Estimates, from a fitted model

ML-estimated static relative permittivity (CaO<sub>9</sub>Sr<sub>3</sub>Ta<sub>2</sub>): 22
material=KAlC<sub>2</sub>O<sub>6</sub>, property=ML-estimated low-frequency dielectric constant, value=5.9
For the model, Na<sub>4</sub>H<sub>3</sub>F<sub>7</sub> gets an ML-estimated static dielectric constant ε_s of 3.39.
Ba2EuTaO6 displays an ML-estimated static relative permittivity of 37.0.